ML estimates for real and hypothetical materials

ML-DFT-r2SCAN predicts that Mg2BeS3 (Fdd2) (calculated at 300 K) has a C_V per unit volume of 1.8 MJ/(m³ K).
ML-DFT-r2SCAN predicts that Ca3V3Ge6N7O12 (P-1) (calculated at 300 K) has a C_V per unit volume of 2.3 MJ/(m³ K).
ML-r2SCAN+U gives Mg3(BO3)2 (Pnnm) (at 300 K) a C_V per unit volume of 2.8 MJ/(m³ K).
ML-DFT-r2SCAN gives Ca2ZnMoO6 (R3) (calculated at 300 K) a C_V per unit volume of 2.7 MJ/(m³ K).
ML-r2SCAN+rVV10 gives CaMnS2 (Cmcm) (at 300 K) a C_V per unit volume of 1.8 MJ/(m³ K).
ML-DFT-r2SCAN gives NdTh2BiO7 (Amm2) (at 300 K) a C_V per unit volume of 2.3 MJ/(m³ K).
ML-DFT-r2SCAN predicts that Nb4Al3Rh3S13 (C222_1) (calculated at 300 K) has a C_V per unit volume of 1.9 MJ/(m³ K).
ML-r2SCAN+rVV10 predicts that ordered Sr0.75Ca0.25Se (P3_121) (calculated at 300 K) has a C_V per unit volume of 1.4 MJ/(m³ K).
ML-DFT-r2SCAN gives CaThTaO6 (P42nm) (at 300 K) a C_V per unit volume of 2.3 MJ/(m³ K).
ML-DFT-r2SCAN gives Tl3SbO4 (P63) (at 300 K) a C_V per unit volume of 1.6 MJ/(m³ K).
ML-DFT-r2SCAN predicts that Lu2HfO5 (Pnma) (calculated at 300 K) has a C_V per unit volume of 2.5 MJ/(m³ K).
ML-r2SCAN+rVV10 gives Al2TeS2 (I4_1md) (calculated at 300 K) a C_V per unit volume of 1.4 MJ/(m³ K).